Surrogate-model predictions

N_Cu–V_Cu pair in fcc Cu was studied in estimated r2SCAN, where its long-range migration barrier equals 1.07 eV.

Within ML-estimated r2SCAN, Ge_Zr with a neighbouring V_Zr with charge -4 in ZrO2 (tetragonal) is found to have a long-range migration barrier of 2.83 eV.

Within ML-r2SCAN, I_C with a neighbouring V_C in the +1 charge state in SiC (space group P63mc) (4H) is found to have a migration barrier of 5.38 eV.

N migration by the interstitial mechanism in InP (space group F-43m) (zinc-blende, charge -1) was studied in ML-r2SCAN, where its activation energy for migration equals 1.43 eV.

Within surrogate HSE06, a single I atom replacing O in the first coordination shell of a single In vacancy in InGaZnO4 (space group P2/m) (an ordered alloy) is found to have a binding energy (attraction positive) for I_O(+1) + v_In(-3) → I_O–v_In(-2) of 2.68 eV.

Within surrogate HSE06, Mn on Ga's site next to Ti on Ga's site in β-Ga2O3 (remark: shallow levels aren't counted) is found to have a thermodynamic charge transition level (+1/0) from the valence band of 2.32 eV.

Within estimated HSE06, substitutional tungsten on the hafnium sublattice paired with tungsten substituting for hafnium in polar orthorhombic HfO2 (space group Pca21) (remark: shallow levels aren't counted) is found to have a transition level for +3/+2 relative to the VBM of 2.81 eV.

Within surrogate HSE06, Sn on the Zn sublattice next to the N interstitial in zinc-blende ZnTe is found to have a binding energy (positive if they attract) (between neutral defects) of 1.02 eV.

A nearest-neighbor pair of a Ta_Ge substitution and a N_O substitution in α-quartz GeO2 was studied in surrogate HSE06, where its binding energy with pair and constituents neutral equals 2.85 eV.

Within ML-estimated HSE06, As on Ga's site next to interstitial Na in zinc-blende GaAs is found to have an equilibrium binding energy at the valence band's top of -0.7 eV.

A nearest-neighbor pair of a missing As atom and a P_As substitution in zinc-blende AlAs was studied in ML-HSE06, where its stabilization energy of the pair in P_As(0) + v_As(-1) → P_As–v_As(-1) equals 0.2 eV.

Sc occupying one Y site in the first coordination shell of a single Ca atom replacing Y in cubic Y2O3 (space group Ia-3) was studied in estimated HSE06, where its binding energy (positive if they attract) (Ca_Y(-1) + Sc_Y(0) → Ca_Y–Sc_Y(-1)) equals 0.07 eV.

Sb in interstitial configuration with charge +1 in bulk 2H-WS2 was studied in ML-HSE06, where its activation energy for migration equals 1.1 eV.

The 1NN complex of Cu on the Sn sublattice with Mn at an interstitial site in tetragonal rutile SnO2 was studied in ML-estimated HSE06 (remark: shallow levels aren't counted), where its transition level above valence band (+3/+2) equals 0.03 eV.

The Ge interstitial in the +2 charge state in wurtzite BeO was studied in ML-estimated HSE06, where its energy barrier for diffusion (excluding formation) equals 1.31 eV.

Palladium substituting for silicon next to interstitial sodium in silicon was studied in ML-HSE06, where its binding energy at E_F = the conduction band's bottom equals 0.78 eV.